Estimated by a model fitted to DFT

- alpha-quartz silicon dioxide (P3₂21), tin–barium complex (Sn_Si–Ba_Si): surrogate HSE06 hybrid DFT (remark: shallow levels aren't counted) ε(+/0) − Ev 1.15 eV
- zircon-type ZrSiO₄, hydrogen–scandium complex (Hᵢ–Sc_Zr): ML-predicted HSE06 hybrid DFT (remark: shallow levels aren't counted) ε(+/0) − Ev 0.14 eV